Every entry in this file is a machine-learned estimate of what the listed functional would return, not a calculated or measured result. Some random noise has been added.

With surrogate r2SCAN, the work of separation for the interface between Ta(110) and rock salt-type MgO(110) containing 1.3e15 Si atoms per square centimetre (remark: not checked against measurements) is 1.5 J/m².
What does surrogate HSE06 give for the pair dissociation energy (energy needed to split the neutral pair into isolated neutral defects) of F on the O sublattice in the first coordination shell of an extra Pt atom between lattice sites in litharge-type SnO? about 0.6 eV.
As for baddeleyite-type ZrO2(111) covered first with O at 3/4 monolayer coverage and then with In(101) (remark: not checked against measurements), the work of separation (relaxed, with the impurity staying on whichever surface gives the lower energy) with surrogate r2SCAN comes out at 1.2 J/m2.
Turning to interstitial Ni at the interface of Si(001) with an overlayer of WB (remark: an idealized interface), the surrogate r2SCAN interface segregation energy (lowest-energy interface site minus semiconductor bulk site) amounts to about -2.1 eV.
Turning to substitutional P at an interface site in the SrSi/Ge(001) stack (remark: an idealized interface), the surrogate r2SCAN interfacial dopant segregation energy amounts to -1.2 eV.
The entry for N on a host lattice site at the Si(110) face beneath a layer of Yb (remark: an idealized interface) records the surrogate r2SCAN energy of segregation (dopant at the optimal interface site minus dopant in the semiconductor) as -3.1 eV.
Modelling the Ni3Ge/Si(110) interface with Ge on a host lattice site (remark: an idealized interface) with surrogate r2SCAN, one finds that the energy of segregation (dopant at the optimal interface site minus dopant in the semiconductor) is 0.29 eV.
